At the ML-r2SCAN+rVV10 level, the (110) facet of NaY (space group Fm3̄m, #225) shows a vacuum work function of 2.97 eV.
At the ML-r2SCAN+rVV10 level, the BeO₂H₂(001)/CuAlS₂(110) interface (remark: this method failed a lab check) shows a work of separation of 0.85 J/m^2.
According to ML-DFT (r2SCAN), Ga₂₁Se₂₄Si₁₄Ta₄₁ glass (remark: a learned potential made the glass) has a dielectric constant κ (static) of 17.9.
At the ML-hybrid DFT (HSE06) level, ZnAl₅AcGeN₈ (space group P1̄, #2) shows a high-frequency relative permittivity of 4.82.
According to an ML model of the study of a defect (r2SCAN, against HSE06's band edges), Li on the Mg site in SnMg₂GeP₄ (space group I4̄, #82) (remark: further charges may be stable) has a defect formation energy (DFE) with EF at the center of the band gap, under defect-favoring growth conditions of 0.66 eV.
According to ML-r2SCAN+rVV10 with HSE06 band edges, the IrTe₂–ML ZrNCl interface (remark: this method failed a lab check) has an electron Schottky barrier of 0.45 eV.
According to ML-r2SCAN with HSE06 band edges, a B antisite on the Ge site in Sc₂Ge₈B₁₄Te₁₀Se (space group I4̄m2, #119) (at the allowed chemical potentials that minimize its formation energy) (remark: further charges may be stable) has a defect formation energy at mid-gap of 0.86 eV.
At the ML-DFT (r2SCAN) level, the (101) facet of Ir₂MgS₄ (space group Pnma, #62) shows a VBM depth below vacuum of 4.87 eV.